hexagonal MoS$_2$ (0001) deposited on tetragonal InGaAs$_2$ (001) [zincblende (100)] was studied in ML-r2SCAN+rVV10 (remark: this method failed a lab check), where its work of separation (WoS) equals 0.3 J m⁻². a (0001)-oriented LiScTiTaC$_2$S$_2$ surface (R3m) was studied in an ML model of the study of adsorption in HSE06+D4 (starting from r2SCAN's structures), where its ΔE$_{ads}$(CO) at the HSE06-D4 level equals -0.6 eV. Within ML-r2SCAN+rVV10, TiAl(101) on Li2CO3(001) (zabuyelite structure) (remark: this method failed a lab check) is found to have an interfacial cleavage energy of 0.5 J m⁻². the Ru host with N solute at T = 600 K was studied in ML-r2SCAN, where its segregation free energy at grain boundaries (ΔF$_{seg}$) equals -1.1 eV. Within ML-r2SCAN, Li$_3$Hf$_3$Ti$_9$Rh$_6$N$_5$ (Cmm2) is found to have a shear modulus μ of 93 GPa. β-Al1.25In0.5Ga0.25O3/β-Al1.25Ga0.75O3 on β-In0.25Ga1.75O3(010) was studied in an ML model of a dielectric-dependent hybrid with spin–orbit coupling (remark: this method failed a lab check), where its valence-band offset (β-Al$_{1.25}$In$_{0.5}$Ga$_{0.25}$O$_3$ minus β-Al$_{1.25}$Ga$_{0.75}$O$_3$) equals -0.1 eV. Fe$_{11}$Mg$_4$O$_{15}$ (Pmm2) was studied in ML-r2SCAN+U, where its formation enthalpy equals -1.9 eV per atom. Within ML-HSE06 with spin–orbit coupling, an AlAsP (12.5% P)/In$_{0.25}$Al$_{0.75}$As$_{0.75}$Sb$_{0.25}$ heterostructure grown on In$_{0.375}$Al$_{0.625}$As(001) (remark: this method failed a lab check) is found to have a conduction-band offset (In$_{0.25}$Al$_{0.75}$As$_{0.75}$Sb$_{0.25}$ minus AlAs$_{0.875}$P$_{0.125}$) of 0.4 eV. Within ML-r2SCAN+U+rVV10, FeGaCl$_5$ (C2/c) is found to have an effective mass of holes of 22 mₑ. V$_4$GeBi$_4$C$_2$S$_4$ (P-3m1) was studied in ML-r2SCAN, where its predicted electronic band gap equals 0.0 eV. Ga(010) on B-ended Ta2B(001) (CuAl2 structure) was studied in ML-r2SCAN+rVV10 (remark: this method failed a lab check), where its interfacial cleavage energy equals 2.8 J m⁻². Within ML-r2SCAN, a (100)-oriented HfZn$_8$Ge$_3$Si$_4$P$_{16}$ surface (I-4) is found to have a surface formation energy of 1.0 J m⁻².